Output of a DFT surrogate (not first-principles results)

amorphous W₀.₈₁Ta₀.₁₄Bi₀.₀₅Ox; ML-r²SCAN (remark: a learned potential made the glass); DC dielectric constant: 13.0